All values below are estimates from a machine-learned model of what the named method would give, not calculations or measurements. Some random noise has been added.

Here the interface segregation energy (lowest-energy interface site minus semiconductor bulk site) for substitutional Sb on the Ge site at the Ge (111) face beneath a layer of Sn (remark: an idealized interface) is given by ML-predicted r2SCAN meta-GGA as about -0.60 eV.
Estimated relaxed work of separation (cost per unit area of detaching the film, with the impurity on the more favourable face) for an overlayer of RuAl (110) on Si3N4 (10-10) (β-silicon nitride structure) with N at an areal density of 9.1 nm^-2 at the buried interface (remark: not checked against measurements) (ML-predicted r2SCAN meta-GGA): 1.9 J/m².
The relaxed separation work (lower of the values for leaving the impurity on the film or on the substrate) obtained with ML-predicted r2SCAN meta-GGA for Mg (0001) on Ti-ended Ti2AlN (0001) (211 MAX type) with 11.1 Al atoms per square nanometre trapped beneath the film (remark: not checked against measurements) is 1.8 J/m².
Modelling a dopant-vacancy complex of composition Sb2TeV in diamond cubic Si (Fd-3m) with ML-predicted HSE06 hybrid DFT, one finds that the total binding energy (neutral cluster relative to all its separate neutral parts, positive if bound) is about 6.2 eV.
For the binding energy (positive if they attract) (between neutral defects) for interstitial Au next to interstitial Fe in diamond-cubic Ge (Fd-3m), the ML-predicted HSE06 hybrid DFT value is 1.0 eV.
Our ML-predicted r2SCAN meta-GGA estimate of the segregation energy (final minus initial energy as the dopant leaves the semiconductor interior for the best interface site) for an interface between ZrGe2 and Ge (111) containing a single Sb atom replacing Ge (remark: an idealized interface) is -1.5 eV.
ML-predicted r2SCAN meta-GGA puts the segregation energy per dopant atom for a single B interstitial at the SiGe (110) face beneath a layer of TaSi2 (remark: an idealized interface) at about -3.1 eV.
Method: ML-predicted r2SCAN+rVV10; property: relaxed adhesion energy (work per area to split the interface, minimized over which surface keeps the impurity); structure: Au (001) on Pd2Si (11-21) (Fe2P type) with a sheet density of 3.8e14 F atoms per cm² between them (remark: this method has passed no lab check, and failed one on pairs that react); value: 1.6 J/m².
Result for Ir (001) on Na2O (111) (antifluorite type) with N at 2.9 atoms per nm² where the two meet (remark: not checked against measurements), ML-predicted r2SCAN meta-GGA level, film-substrate work of separation (including relaxation, with the impurity remaining on the surface where it is more stable): 0.6 J/m².
We consider the N-on-Si substitution at the junction of EuSi2 (ThSi2 type) and Si (001) (remark: an idealized interface), for which the ML-predicted r2SCAN meta-GGA bulk-to-interface transfer energy (dopant energy at the best interface site minus that in the semiconductor) is about -4.4 eV.
